Machine-learning estimates, not calculations

P6/mmm NbB2(0001) on P42/mnm RuO2(100) by ML-predicted r2SCAN+rVV10 → work of separation W_sep 4.92 J/m^2
Tl(0001)/SnO2(110) (rutile type) by ML-predicted r2SCAN+rVV10 (remark: this method failed a lab check: a work of adhesion's change between two substrates) → work of separation W_sep 1.07 J/m^2